Task: estimate the ML-HSE result for BaY₂BeTe₅ [P1̄].
Answer: estimated band gap 1.4 eV

Task: estimate the ML-HSE result for Sr12In2GaAuN4 [I4mm].
Answer: estimated band gap 0.0 eV